Output of a DFT surrogate (not simulated directly)

Calculations on MgMnTeO6 (P312) with ML-r2SCAN+U yield a vibrational Helmholtz free energy at 50 K of 79.2 meV/atom. With ML-r2SCAN, we obtain for LiAgF₄ (C2/c, No. 15) a vibrational Helmholtz free energy at 50 K of 53.2 meV/atom. With ML-r2SCAN, we obtain for KNaPdF₆ (P312, No. 149) a vibrational Helmholtz free energy at 50 K of 49.0 meV/atom. Calculations on ZnMnYS₄ (Imma, No. 74) with ML-r2SCAN yield a vibrational Helmholtz free energy at 50 K of 35.5 meV/atom.